Estimated by a model fitted to DFT

film of Pm-3m ScPt(110) on Fm-3m LiI(100) / ML-predicted r2SCAN+rVV10 (remark: this method failed a lab check: work of separation) / interface separation energy: 0.5 J/m^2
film of P6/mmm LaGa₂(10-12) on R-3m PdCoO₂(0001) / ML-predicted r2SCAN+rVV10 / interface separation energy: 3.9 J/m^2